{"formula": "amorphous Se66Ti26Y8 oxide", "xc": "ML-r²SCAN with HSE06's shift", "remark": "a learned potential made the glass; this method failed a lab check", "estimated Tauc gap energy ET [eV]": 4.02}
{"formula": "a-Al–Mg–O (35.1 at.% Al, 6.2 at.% Mg and 58.8 at.% O)", "xc": "ML-r²SCAN with HSE06's shift", "remark": "a learned potential made the glass; this method failed a lab check", "estimated Tauc gap energy ET [eV]": 5.30}